Approximate values from a learned model for real and hypothetical materials (not calculations)

compound	space group	functional	remark	result
Ca4Sc2Ga4SnN10	P2	ML-r²SCAN + spin-orbit coupling	-	r2SCAN gap with SOC 2.06 eV
Al0.71B0.15Nb0.14O1.64 glass	-	ML-r²SCAN with HSE06's shift	a learned potential made the glass; this method failed a lab check	refractive index (633 nm) 1.766